Estimates from a network trained on simulations for real and hypothetical materials (not simulated directly)

Crystal	Symmetry	Theory	Remark	ω_max(Γ) [cm-1]
P10Rh4Sn	R3m, #160	ML-DFT (r2SCAN)	without LO-TO splitting	484
Cu2NaS4V	P-42m, #111	ML-DFT (r2SCAN)	without LO-TO splitting	447